At the ML-DFT-HSE06 level, amorphous GeMgAlScOx (Ge:Mg:Al:Sc = 44:25:23:8) (remark: a learned potential made the glass) shows a predicted band gap including tail states of 4.75 eV. At the ML-r2SCAN+rVV10 level, F-43m AlP(100) on P-31m BaSb2O6(11-20) (remark: this method failed a lab check) shows a work of separation per unit area of 2.35 J/m^2. At the ML-DFT-HSE06 level, In on S's site in Dy9Zn3CdIn3S22 (P21) (remark: further charges may be stable; 4f levels left out) shows a transition level ε(+/0) measured from the VBM of 2.28 eV. At the ML-DFT-r2SCAN level, Au₇FeMg₂ (I4/mmm, no. 139) shows a heat of formation of -0.23 eV per atom. At the ML-DFT-r2SCAN level, CrPtB (C2/m) shows a heat of formation of -0.32 eV per atom. At the ML-r2SCAN+U+rVV10 and HSE06 level, Te₂OB₈ (P1, no. 1) shows an ε(0) of 8.7. At the ML-DFT-r2SCAN level, CoAl₂Cr₃S₈ (R3m, no. 160) (remark: without LO-TO splitting) shows an ω_max(Γ) of 426 cm-1. At the ML-r2SCAN+rVV10 with HSE06 band edges level, gallium telluride monolayer/vanadium nitride (100) (remark: this method failed a lab check) shows a φBn of 0.41 eV. At the ML-DFT-r2SCAN level, H in Al at 700 K shows a free energy of grain boundary segregation of -0.19 eV. According to ML-r2SCAN+rVV10, C₁₂H₁₀N₂S₂ (P2₁, no. 4) (remark: without LO-TO splitting) has an ω_max(Γ) of 3236 cm-1. At the ML-DFT-r2SCAN level, the (001) surface of Hf4Ta4Sn7Rh (P4mm) shows a workfunction of 4.64 eV. According to ML-HSE06 + SOC, the interface of Ge₀.₉₃₇₅Sn₀.₀₆₂₅ with Si₀.₂₁₈₇₅Ge₀.₆₅₆₂₅Sn₀.₁₂₅ grown on GaP₀.₁₂₅Sb₀.₈₇₅(001) (remark: this method failed a lab check) has a VBM of Ge₀.₉₃₇₅Sn₀.₀₆₂₅ relative to Si₀.₂₁₈₇₅Ge₀.₆₅₆₂₅Sn₀.₁₂₅ of 0.12 eV. At the ML-DFT-r2SCAN level, Y2RhIr3Be12 (P6/mmm) shows an electron-phonon resistivity at 300 K of 21.7 micro-ohm cm. According to ML-DFT-r2SCAN, Y₈Ni₃Ir₈Se (Immm, no. 71) has a predicted E_gap of 0.00 eV. According to ML-DFT-r2SCAN, TiPb₂ (Fddd, no. 70) has an electron-phonon resistivity at 300 K of 62 micro-ohm cm. At the ML-r2SCAN+rVV10 level, monolayer antimonene on Ir(110) shows an unrelaxed work of adhesion of 3.72 J/m^2. According to ML-DFT-r2SCAN, the (110) surface of BaGeSiO5 (C2/c) has a surface energy γ of 0.79 J/m^2. At the ML-r2SCAN with hybrid band edges level, gallium nitride covered by a-In₀.₅Si₀.₅O₁.₀₇N₀.₄₆ (remark: a learned potential made the glass; this method failed a lab check) shows an electron barrier height of -0.05 eV. At the ML-DFT-r2SCAN level, Zn(BF₄)F (C2/c, no. 15) shows an effective hole mass of 4.7 m_0. At the ML-HSE06 + SOC level, the interface of Si₀.₈₁₂₅Ge₀.₀₉₃₇₅Sn₀.₀₉₃₇₅ with germanium grown on Ge(110) (remark: this method failed a lab check) shows a VBM of Si₀.₈₁₂₅Ge₀.₀₉₃₇₅Sn₀.₀₉₃₇₅ relative to Ge of -0.40 eV. At the ML-r2SCAN+rVV10 level, the (101) surface of Cs₂CdZnBi₂ (Ibam, no. 72) shows a workfunction of 2.81 eV. According to ML-DFT-r2SCAN, a dilute Cu solute in Sn (I41/amd) has a heat of solution with respect to the pure elemental solute of 0.75 eV. At the ML-DFT-r2SCAN level, the (116) surface of Ga₂AlP₃ (I4̄m2, no. 119) shows a VBM depth below vacuum of 5.72 eV. According to ML-r2SCAN+rVV10, amorphous Nb–Si–N–H (12 at.% Nb, 17 at.% Si, 26 at.% N and 45 at.% H, ρ = 2.007 g/cm³) (remark: a learned potential made the glass) has a modulus of elasticity in tension of 77 GPa.